Machine-learning estimates, not calculations

Within ML-predicted r²SCAN+rVV10, NbGa3 (101)/ZrRu (100) is found to have an ideal work of separation (W_sep) of 4.11 J/m^2.
the aluminum (111)/gallium oxide (11−20) (corundum type) interface was studied in ML-predicted r²SCAN+rVV10 (remark: this method failed a lab check: a work of adhesion's change between two substrates), where its separation work equals 1.83 J/m^2.
osmium (10-11)/PtCoO2 (0001) was studied in ML-predicted r²SCAN+rVV10, where its ideal work of separation (W_sep) equals 6.69 J/m^2.
manganese titanate (0001)/ruthenium diantimonide (110) was studied in ML-predicted r²SCAN+rVV10, where its ideal work of separation (W_sep) equals 0.74 J/m^2.